Machine-learning estimates, not calculations

Q: What does ML-estimated r²SCAN+rVV10 give for Fd-3m LuRh2(100) on F-43m ZnTe(100) (remark: this method failed a lab check: work of separation)?
A: The work of separation per unit area is 1.88 J/m^2.

Q: What does ML-estimated r²SCAN+rVV10 give for monoclinic MoO2 (010) on NdRhO3 (011) (remark: this method failed a lab check: work of separation)?
A: The work of separation per unit area is 2.04 J/m^2.

Task: estimate the ML-estimated r²SCAN+rVV10 result for ZnGeP2 (100) on NaCl (100).
Answer: work of separation per unit area 0.25 J/m^2

Q: What does ML-estimated r²SCAN+rVV10 give for TaB2 (0001) on GdAlO3 (110) (remark: this method failed a lab check: work of separation)?
A: The work of separation per unit area is 1.94 J/m^2.

Q: What does ML-estimated r²SCAN+rVV10 give for ScB2 (10−11) (aluminium diboride type) with a Tl (0001) overlayer (remark: this method has passed no lab check, and failed one on pairs that react)?
A: The interface separation energy is 1.45 J/m^2.

Task: estimate the ML-estimated r²SCAN+rVV10 result for NbRh3 (100) on ZrGeTe4 (010) (remark: this method failed a lab check: work of separation).
Answer: work of separation per unit area 2.54 J/m^2

Task: estimate the ML-estimated r²SCAN+rVV10 result for Sn (110) on Ta2C (01-11).
Answer: work of separation per unit area 2.28 J/m^2

Q: What does ML-estimated r²SCAN+rVV10 give for ZrN (100) on BaCu2O2 (112) (remark: this method failed a lab check: work of separation)?
A: The work of separation per unit area is 1.81 J/m^2.

Q: What does ML-estimated r²SCAN+rVV10 give for YPd3 (100) on LaCuO3 (01-12)?
A: The work of separation per unit area is 4.75 J/m^2.

Task: estimate the ML-estimated r²SCAN+rVV10 result for Mg(0001) on WB(112) (α-MoB structure) (remark: this method has passed no lab check, and failed one on pairs that react).
Answer: interface separation energy 2.37 J/m^2

Task: estimate the ML-estimated r²SCAN+rVV10 result for I41md TaP(001) on I4/mcm TiSb2(101).
Answer: work of separation per unit area 3.48 J/m^2

Q: What does ML-estimated r²SCAN+rVV10 give for ZrN (100) on NdPdBi (100) (remark: this method failed a lab check: work of separation)?
A: The work of separation per unit area is 1.37 J/m^2.

Task: estimate the ML-estimated r²SCAN+rVV10 result for Nb (110) on Ti3AlN (110).
Answer: work of separation per unit area 4.2 J/m^2

Q: What does ML-estimated r²SCAN+rVV10 give for hexagonal NbN (10-10) on SmRh (111)?
A: The work of separation per unit area is 2.6 J/m^2.

Q: What does ML-estimated r²SCAN+rVV10 give for BaZrO3 (110) on CaB2O4 (001)?
A: The work of separation per unit area is 1.02 J/m^2.

Task: estimate the ML-estimated r²SCAN+rVV10 result for TmIn3 (100) on BaZrO3 (100) (remark: this method failed a lab check: work of separation).
Answer: work of separation per unit area 1.23 J/m^2